BaLaZn3GaO7 [P63mc], (11-20) surface / ML-r2SCAN / filled surface states above valence top 0.344 eV
MgLi<sub>2</sub>GeSe<sub>4</sub>(210) slab [No. 33] / ML-r2SCAN / filled surface states above valence top 0.359 eV